These calculated values have been blurred a little, so none is exact.

The approximate DFT-r2SCAN data give the 3D migration barrier for diffusion of interstitial potassium in germanium (q = +1) as about 1.16 eV.
For the W_sep for the half-Heusler HoNiSb(110)/cubic Cu₃TaS₄(110) interface, the approximate r2SCAN+rVV10 value is about 1.38 J m-2.
Turning to the BiOCl/ZnPS₃ vdW heterojunction, the approximate r2SCAN+rVV10 with HSE06 band edges conduction band offset ΔEc (positive if lower in ZnPS₃) amounts to -1.3 eV.
The value we adopt for the approximate dielectric-dependent hybrid + SOC conduction band offset ΔEc (positive if lower in Ca₀.₅Pb₀.₅TiO₃) of the interface of Ca₀.₅Pb₀.₅TiO₃ with KTa₀.₇₅Nb₀.₂₅O₃, pseudomorphic on Ca₀.₅Pb₀.₅TiO₃(001) (remark: this method failed a lab check: barrier for electrons) is -0.32 eV.
Result for Ti migration by the interstitial mechanism in SiC (P63mc, 4H, charge +2, unpaired electrons: 2), approximate DFT-r2SCAN level, upper limit on E_mig for 3D diffusion: 4.26 eV.
This section concerns diffusion of interstitial palladium in alumina (C2/m, θ-phase, q = +2), whose Em along [0 1 0] in approximate DFT-r2SCAN is 1.30 eV.
For the yttrium–nitrogen complex (YHf–NO) in hafnium silicate (I4₁/amd) (remark: the host may rearrange around N_O–Y_Hf(+1)), approximate DFT-HSE06 gives the donor ionization energy (+/0) as 5.77 eV.
For the BN/InSe vdW heterojunction, approximate r2SCAN+rVV10 with HSE06 band edges gives the conduction band offset ΔEc (positive if lower in InSe) as 3.3 eV.
In the case of the Ca₅Au₂/O-terminated diamond(110) contact (remark: this method failed its lab check), the barrier height ΦBp from approximate r2SCAN with HSE06 band edges is about 3.96 eV.
The predicted valence band offset ΔEv (positive if lower in BiOCl) for the BiOCl/MoSSe vdW heterojunction (remark: this method failed a lab check: barrier for holes), using approximate r2SCAN+rVV10 with HSE06 band edges, is 2.5 eV.
The short answer is that the approximate DFT-r2SCAN interfacial segregation energy relative to bulk Si₀.₇₅Ge₀.₂₅ for In in place of Ge or Si at the interface of Si0.75Ge0.25 on Si(110) (1.19×10¹⁴ per cm²) (remark: the alloy is an ordered stand-in) is -0.02 eV.
